Note: every value here is a machine-learned estimate of the named method's result; none was calculated or measured. Some random noise has been added.

In the case of an interface holding 3.9 atoms/nm² of C between CuAu(101) and Ru-ended caesium chloride-type RuSi(111) (remark: not checked against measurements), the relaxed work of separation from ML-estimated r2SCAN is 1.8 J/m².
The relaxed interfacial work of separation obtained with ML-estimated r2SCAN for NiAl(110)/B-ended ZrB2(0001) (aluminium diboride structure) with N at a coverage of 0.56 ML between film and substrate (remark: not checked against measurements) is 1.1 J/m².
Modelling the Rh(001)-on-ZnGa2O4(001) (spinel structure) interface carrying an amount of P equivalent to 0.60 ML (remark: not checked against measurements) with ML-estimated r2SCAN, one finds that the relaxed adhesion energy (work per area to split the interface, minimized over which surface keeps the impurity) is about 0.5 J/m2.
Our ML-estimated r2SCAN+rVV10 estimate of the relaxed separation work for Ta(110)/rock salt-type MgO(110) with 1.00 ML of Al between film and substrate (remark: this method failed a lab check: a work of adhesion's change between two substrates) is 1.98 J/m2.
The short answer is that the ML-estimated r2SCAN+rVV10 impurity-modified work of separation for Ag(001) on tetragonal zirconia-type ZrO2(101) with 2.9 atoms of B per square nanometre trapped beneath the film (remark: this method failed a lab check: a work of adhesion's change between two substrates) is 0.8 J/m².
This section concerns a film of Rh(111) on LaPO4(010) (monazite structure) with a sheet density of 8.1e14 S atoms per cm² at the interface (remark: this method failed a lab check: a work of adhesion's change between two substrates), whose interfacial work of separation in ML-estimated r2SCAN+rVV10 is about 0.38 J/m².
ML-estimated r2SCAN predicts the relaxed work of separation (cost per unit area of detaching the film, with the impurity on the more favourable face) for an interface holding H at a dose of 1.1e15 cm^-2 between Mg(0001) and B-ended aluminium diboride-type VB2(0001) (remark: not checked against measurements) to be 0.9 J/m².
The ML-estimated r2SCAN separation energy per unit area (after relaxation, impurity kept on the side that minimizes the energy) for Rh(001) on MgGa2O4(001) (spinel structure) with H at a dose of 5.8e14 cm^-2 where the two meet (remark: not checked against measurements) is about 0.59 J/m2.
ML-estimated r2SCAN+rVV10 predicts the relaxed interfacial work of separation for an overlayer of Co(0001) on fluorite-type ThO2(111) with 5.3 O atoms per square nanometre at the buried interface (remark: this method failed a lab check: a work of adhesion's change between two substrates) to be 0.8 J/m2.
[ML-estimated r2SCAN] The interfacial work of separation for Pd(001) on lithiophosphate-type Li3PO4(010) with an amount of C equivalent to 1 ML between them (remark: not checked against measurements) is 0.1 J/m².
The relaxed adhesion energy (work per area to split the interface, minimized over which surface keeps the impurity) obtained with ML-estimated r2SCAN for the Cu(111)/MoO3(100) (molybdite structure) junction incorporating 4.6 atoms/nm² of S (remark: not checked against measurements) is about 0.2 J/m2.
Result for CuAu(101) on calcium hexaboride-type YB6(111) with 5.2e14 C atoms per square centimetre trapped beneath the film (remark: not checked against measurements), ML-estimated r2SCAN level, work of separation (relaxed, with the impurity staying on whichever surface gives the lower energy): 1.4 J/m2.
